ML estimates for possibly hypothetical materials (not first-principles results)

| formula | method | remark | Schottky barrier to the valence band [eV] |
|---|---|---|---|
| Fdd2 Y3Ge5(010) on R-3m Sb2Te3(0001) | ML-r2SCAN+rVV10 with HSE06 band edges | this method failed a lab check | 0.42 |
| P213 CoSi(110) on Ibam SiS2(010) | ML-r2SCAN+rVV10 with HSE06 band edges | this method failed a lab check | 2.47 |
| YGa₂(112̄0) (P6/mmm) contact to Ba₃In₂O₆(001) (I4/mmm) | ML-r2SCAN+rVV10 with HSE06 band edges | this method failed a lab check | 2.41 |
| Pd₂Si(0001) (P6̄2m) contact to NdSF(001) (P4/nmm) | ML-r2SCAN+rVV10 with HSE06 band edges | this method failed a lab check; 4f levels left out | 2.21 |
| Ta₂C(0001) (P3̄m1) contact to BAs(111)B (F4̄3m) | ML-r2SCAN+rVV10 with HSE06 band edges | this method failed a lab check | 0.66 |
| BaNb₇O₉(001) (P4/mmm) contact to C(110) (Fd3̄m) | ML-r2SCAN+rVV10 with HSE06 band edges | this method failed a lab check | 1.45 |
| CuAl(001) (C2/m) contact to CaCd₂Sb₂(011̄1) (P3̄m1), coincidence cell 4 | ML-r2SCAN+rVV10 with HSE06 band edges | this method failed a lab check | 0.06 |
| In(110) (I4/mmm) contact to MoSe₂(0001) (P6₃/mmc) | ML-r2SCAN+rVV10 with HSE06 band edges | this method failed a lab check | 0.97 |
| Ti₂AlN(0001) (P6₃/mmc) contact to Zr₃GeO₈(001) (I4̄2m) | ML-r2SCAN+rVV10 with HSE06 band edges | this method failed a lab check | 4.71 |
| V(100) (Im3̄m) contact to CdSe(110) (F4̄3m) | ML-r2SCAN+rVV10 with HSE06 band edges | this method failed a lab check | 1.66 |
| LaBi(100) (Fm3̄m) contact to Rb₂PtCl₆(111) (Fm3̄m) | ML-r2SCAN+rVV10 with HSE06 band edges | this method failed a lab check | 2.42 |
| MgCu₂(110) (Fd3̄m) contact to Mg₂PN₃(100) (Cmc2₁) | ML-r2SCAN+rVV10 with HSE06 band edges | this method failed a lab check | 2.17 |